Surrogate-model predictions

Ba3In2O6(001)/Sr3P4(100) interface / estimated r²SCAN+rVV10 / W_sep 0.58 J/m^2
Mo3Ge(100)/SrAg5(0001) interface / estimated r²SCAN+rVV10 / W_sep 2.47 J/m^2
Pnma Cs2S(100) on Cmcm NaAlF4(010) / estimated r²SCAN+rVV10 / W_sep 0.33 J/m^2
film of CoAl(110) on Sr2TiO4(001) (K2NiF4 type) / estimated r²SCAN+rVV10 (remark: this method failed a lab check: a work of adhesion's change between two substrates) / W_sep 0.94 J/m^2
C2/m TaSb2(20-1) on Pm-3m TbMg(100) / estimated r²SCAN+rVV10 / W_sep 2.61 J/m^2
Pd3S(001)/ZrGe2(021) interface / estimated r²SCAN+rVV10 / W_sep 2.53 J/m^2
NdB6(111)/HfIr3(111) interface / estimated r²SCAN+rVV10 / W_sep 4.44 J/m^2
Y5Si3(10-10)/YF3(010) interface / estimated r²SCAN+rVV10 (remark: this method failed a lab check: work of separation) / W_sep 1.16 J/m^2
LaScO3(001)/ZnSe(100) interface / estimated r²SCAN+rVV10 / W_sep 0.93 J/m^2
HoRh(111)/PbClF(001) interface / estimated r²SCAN+rVV10 (remark: this method failed a lab check: work of separation) / W_sep 1.16 J/m^2
ZrB12(100)/TaN(10-11) (P-62m) interface / estimated r²SCAN+rVV10 / W_sep 3.41 J/m^2
I4/mcm CuAl2(110) on I4/m Ba2CaWO6(001) / estimated r²SCAN+rVV10 (remark: this method failed a lab check: work of separation) / W_sep 1.59 J/m^2
t-ZrO2(100)/t-HfO2(001) interface / estimated r²SCAN+rVV10 / W_sep 2.13 J/m^2
Ti(10-10)/CoSn2(110) interface / estimated r²SCAN+rVV10 / W_sep 3.74 J/m^2
Os(0001)/LaBr3(10-10) interface / estimated r²SCAN+rVV10 (remark: this method failed a lab check: work of separation) / W_sep 0.46 J/m^2
film of Fe(110) on YVO4(110) (zircon type) / estimated r²SCAN+rVV10 (remark: this method failed a lab check: a work of adhesion's change between two substrates) / W_sep 1.47 J/m^2
cubic La(111)/HfGe2(010) interface / estimated r²SCAN+rVV10 / W_sep 3.07 J/m^2
AgBr(100)/Li2PdO2(001) interface / estimated r²SCAN+rVV10 / W_sep 0.38 J/m^2
TmMg(110)/SiC(110) (F-43m) interface / estimated r²SCAN+rVV10 (remark: this method failed a lab check: work of separation) / W_sep 3.45 J/m^2
LiZn(100)/HfIr3(100) interface / estimated r²SCAN+rVV10 / W_sep 3.87 J/m^2
Li(110)/Ni3P(101) interface / estimated r²SCAN+rVV10 / W_sep 2.47 J/m^2
Fm-3m PtIn2(110) on P63/mmc Ti2AlC(0001) / estimated r²SCAN+rVV10 / W_sep 3.34 J/m^2
P6/mmm YCu5(10-10) on P4/mmm PdHg(101) / estimated r²SCAN+rVV10 / W_sep 2.61 J/m^2
R-3m RbLaS2(10-14) on Pn-3m SiC2N4(110) / estimated r²SCAN+rVV10 / W_sep 0.43 J/m^2